At the ML-r2SCAN meta-GGA level, In$_{4}$Sn$_{4}$Pt$_{5}$Au$_{4}$ in P2$_{1}$/m shows a shear modulus of 29.7 GPa.
At the ML-r2SCAN meta-GGA level, Dy$_{7}$Sc$_{3}$TlB$_{14}$Ir$_{21}$ in P1 shows a shear modulus of 106 GPa.